Output of a DFT surrogate for possibly hypothetical materials (not simulated directly):

[ML-r²SCAN+rVV10] cubic Ir2P(110)/trigonal Hf2N2S(01-11) junction (remark: this method failed a lab check): work of separation = 1.82 J/m²